formula; space group; system; theory; remark; result
Bi2NiPdO6; P21/c; neutral O vacancy, O-rich; ML-r²SCAN+U; -; formation energy 1.78 eV
Bi₂FeO₆; P312; Bi and Fe on each other's sites, charge: 0; ML-r²SCAN+U; -; formation energy of a close antisite pair 0.30 eV
Na₃Mg₂Sn₂Hg₂F₁₅; P2₁/m; -; ML-r²SCAN; -; electron effective mass 1.08 m₀
Pb(001) on top of CaF₂(111); -; -; ML-r²SCAN+rVV10 with HSE06 band edges; -; Schottky barrier Φn 3.69 eV
β-(AlₓGa₁₋ₓ)₂O₃ (x = 0.375)/β-(AlₓGa₁₋ₓ)₂O₃ (x = 0.625) heterojunction on β-Ga₂O₃(−201); -; -; an ML model of a dielectric-dependent hybrid with spin–orbit coupling; this method failed a lab check; valence band offset of β-Al₀.₇₅Ga₁.₂₅O₃ with respect to β-Al₁.₂₅Ga₀.₇₅O₃ 0.16 eV
a-Si₅As₁₂Te₄₇Se₃₆ (at.%); -; -; ML-r²SCAN+D3; a learned potential made the glass; estimated Eg (without band tails) 1.14 eV
rhombohedral InSe(0001)/ZnO(10-10) junction; -; -; ML-r²SCAN+rVV10; this method failed a lab check; work of separation 0.44 J/m^2
Sc₃Mg₁₂Ag(102) slab; P4/mmm; -; ML-RPBE; -; ΔE_O (RPBE) -2.74 eV
Si₁₋ₓGeₓ (x = 0.875)/Ge heterojunction on Si₀.₇₅Ge₀.₂₅(001); -; -; ML-HSE06 with spin–orbit coupling; this method failed a lab check; valence band offset of Si₀.₁₂₅Ge₀.₈₇₅ with respect to Ge -0.14 eV
Tl6TaVS8; P-43m; Cl on S's site; ML-HSE; further charges may be stable; ε(0/-1) − Ev 2.08 eV
Rb₃Ag₂VBr₉; P-3m1; -; ML-r²SCAN+U+rVV10; -; estimated band-gap energy 0.00 eV
Pd₈(NaH₂)₃(OH)₂F₁₁; P1; -; ML-r²SCAN; -; clamped-ion permittivity ε∞ computed with the r2SCAN functional 5.27
BaMg2As2; P-3m1; interstitial Ba, in the growth that favours it most; ML-r²SCAN+rVV10 with HSE06 band edges; further charges may be stable; defect formation energy at mid-gap 2.00 eV
Gd₆Ge₄O₁₇; P2/c; Ge and Gd on each other's sites, charge: 0; ML-r²SCAN; -; formation energy of a close antisite pair 3.15 eV
β-(AlₓGa₁₋ₓ)₂O₃ (x = 0.375)/β-ScInO₃ heterojunction on β-Al₀.₂₅Ga₁.₇₅O₃(001); -; -; an ML model of a dielectric-dependent hybrid with spin–orbit coupling; this method failed a lab check; conduction band offset of β-ScInO₃ with respect to β-Al₀.₇₅Ga₁.₂₅O₃ -0.30 eV
Ga₂AsSb(110) with a Hf₅Ge₃ overlayer; -; -; ML-r²SCAN with HSE06 band edges; this method failed a lab check; Schottky barrier Φn 0.06 eV
Ti₁₁GeSi₄; I422; -; ML-r²SCAN; -; plasma energy 2.07 eV
VSi₂N₄; P6₃/mmc; Mo substituting for vanadium; ML-DD-RSH-CAM; further charges may be stable; ε(+1/0) − Ev 1.76 eV
Os(0001) on HfSiO4(101) (zircon structure); -; -; ML-r²SCAN+rVV10; this method failed a lab check; work of separation 1.25 J/m^2
monolayer Bi2Te3 on TaC(100); -; -; ML-r²SCAN+rVV10 with HSE06 band edges; this method failed a lab check; Schottky barrier Φn -0.88 eV
Mg4V3O7; C2/m; (001) surface, from the bulk band edges; ML-HSE; -; ionization potential (IP) 3.28 eV
a-Hf–Mg–O (27.5 at.% Hf, 8.7 at.% Mg and 63.8 at.% O); -; -; ML-r²SCAN+rVV10; a learned potential made the glass; mass density ρm 8.47 g/cm3
a-Ge₂₆As₁₂Se₆₂ (at.%); -; -; an ML model of a learned potential; -; ρ_mass 4.07 g/cm3
Ag₃In₂(PO₄)₃; C2/c; -; ML-r²SCAN+rVV10; -; estimated band-gap energy 1.81 eV
amorphous As0.9Si0.1O2.45 on 4H-SiC; -; -; ML-r²SCAN with hybrid band edges; "a learned potential made the glass; this method failed a lab check"; electron tunneling barrier 0.89 eV
UTiF₇; P2₁; -; ML-r²SCAN; -; estimated band-gap energy 0.32 eV
a-Al₀.₆₄Hf₀.₃₆O₁.₁₈₁N₀.₃₃₃; -; -; ML-r²SCAN+rVV10; a learned potential made the glass; mass density ρm 6.01 g/cm3
VSn2 on InGaP2(001); -; -; ML-r²SCAN with HSE06 band edges; this method failed a lab check; Schottky barrier Φn 0.96 eV
Mg(0001) on top of WSi₂(001); -; -; ML-r²SCAN+rVV10; this method failed a lab check; work of separation 2.16 J/m^2
LiMgB₃C₃; R-3c; -; ML-r²SCAN; -; shear modulus G 108 GPa
Ca2GeTeO6; R3; -; ML-r²SCAN+rVV10; -; enthalpy of formation -2.25 eV per atom
Ac₂CeAsS₃; P-1; -; ML-HSE; -; estimated band-gap energy 1.76 eV